Machine-learning estimates, not calculations

Compound; Method; Remark; Interfacial work of separation [J/m^2]
Pt(001) bonded to RhSi(110); ML-estimated r2SCAN+rVV10; this method has passed no lab check, and failed one on pairs that react; 4.09